Surrogate-model predictions

Compound  Theory  Remark  Result
RuO2(101) deposited on NaMgAs(101)  ML-r2SCAN+rVV10  this method failed a lab check: work of separation  work of interfacial separation 1.16 J/m2
Cu3Au(110) deposited on MoSi2(101)  ML-r2SCAN+rVV10  -  work of interfacial separation 3.08 J/m2
La(111)–HfSi(210) interface  ML-r2SCAN+rVV10  this method has passed no lab check, and failed one on pairs that react  work of separation (WoS) 2.39 J/m2
P6/mmm VB2(10-12) on F-43m ZnS(100)  ML-r2SCAN+rVV10  this method failed a lab check: work of separation  work of interfacial separation 2.07 J/m2